Every entry in this file is a machine-learned estimate of what the listed functional would return, not a calculated or measured result. Some random noise has been added.

The value we adopt for the ML-HSE06 pair binding energy for neutral pair from neutral constituents (isolated defects minus complex) of a N–W defect pair (N_O–W_i) in antiferrodistortive SrTiO3 is 3.4 eV.
At the ML-HSE06 level, the binding energy (positive if they attract) (between neutral defects) for a vacancy–carbon defect pair (Va_Mg–C_Mg) in magnesium oxide is 3.90 eV.
The ML-r2SCAN+rVV10 value of the relaxed work of separation (cost per unit area of detaching the film, with the impurity on the more favourable face) for WC-terminated ditungsten carbide (110) (ζ-Fe2N structure) coated with titanium nitride (001), with silicon at 1/2 monolayer coverage at the boundary (remark: this method has passed no lab check, and failed one on pairs that react) is about 1.1 J m-2.
Here the interfacial work of separation (both surfaces relaxed, impurity retained by the one that binds it more strongly) for tantalum nitride (110) (rock salt structure) covered first with 1.18 ML of zirconium and then with indium(101) (remark: not checked against measurements) is given by ML-r2SCAN as about 2.6 J m-2.
The ML-r2SCAN data give the segregation energy (minimum dopant energy over interface sites minus its energy within the semiconductor) for the nickel monoboride/silicon(110) interface with one molybdenum atom in an interstitial position (remark: an idealized interface) as about -2.5 eV.
Checked the ML-r2SCAN best-site segregation energy (interface minus semiconductor interior) for the Zn_Si substitutional defect at the buried interface of lutetium monosilicide-covered SiGe(001) (remark: an idealized interface) and got about -1.9 eV.
Next is an overlayer of sodium(110) on barium oxide (001) (rock salt structure) with 5.7e14 fluorine atoms per square centimetre at the buried interface (remark: not checked against measurements), where ML-r2SCAN puts the work of separation at about 0.67 J m-2.
For a system consisting of the tin(100)/platinum silicide (210) (MnP structure) interface with 3.7 atoms of nitrogen per square nanometre (remark: not checked against measurements), the ML-r2SCAN relaxed work of separation is 1.21 J m-2.
ML-r2SCAN puts the bulk-to-interface transfer energy (dopant energy at the best interface site minus that in the semiconductor) for one zirconium atom in an interstitial position at the interface of silicon(001) with an overlayer of amorphous Al2Ti2O7 (remark: an idealized interface; a learned potential made the glass) at -1.1 eV.
In ML-HSE06, the E$_b$ (neutral defects, energy cost of separating the pair) associated with the B-N pair (B$_{Ge}$–N$_{Ge}$) in α-Ge is 0.8 eV.
Applied to a pair of adjacent defects in monolayer molybdenum ditelluride comprising sodium at a site normally held by Te and a single manganese adatom (remark: all defects neutral), ML-HSE06 gives the binding energy as 1.5 eV.
